Learned estimates of DFT results for real and hypothetical materials:

| Crystal | Symmetry | Functional | Result |
|---|---|---|---|
| hexagonal Hf<sub>3</sub>CuBe<sub>5</sub> | P-62m | ML-r2SCAN | ħω_p 3.76 eV |
| orthorhombic La<sub>2</sub>RhPd<sub>2</sub> | Amm2 | ML-r2SCAN | ħω_p 3.38 eV |
| tetragonal Ca<sub>5</sub>Al<sub>7</sub>Zn<sub>2</sub>Ag<sub>6</sub> | I4/mmm | ML-r2SCAN | plasma energy ħω_p (r2SCAN) 4.53 eV |
| monoclinic K<sub>2</sub>Cu<sub>2</sub>CrS<sub>4</sub> | C2/m | ML-r2SCAN+rVV10 | ħω_p 1.49 eV |
| rhombohedral In<sub>7</sub>Ga<sub>8</sub>Ge | R3m | ML-r2SCAN | ħω_p 6.48 eV |
| Mn2Pt8Rh2Au | Fm-3m | ML-r2SCAN | ħω_p 4.35 eV |
| PdTeSe4 | C2/c | ML-r2SCAN+rVV10 | ħω_p 0.74 eV |
| tetragonal La<sub>2</sub>AgAl<sub>7</sub> | P4mm | ML-r2SCAN | ħω_p 2.70 eV |